Estimated by a model fitted to DFT

formula  system  theory  remark  thermodynamic charge transition level (0/-1) from the valence band [eV]
monoclinic HfO2  La on Hf's site next to Re on Hf's site  ML-estimated HSE06  shallow levels aren't counted  3.92